rhombohedral Cu$_3$TaTe$_3$S in R3m; ML-HSEsol (remark: without LO-TO splitting); highest zone-center phonon frequency: 399 cm⁻¹
triclinic BaLa$_7$Mg$_5$Nb$_3$O$_{24}$ in P1; ML-r2SCAN meta-GGA (remark: without LO-TO splitting); highest zone-center phonon frequency: 767 cm⁻¹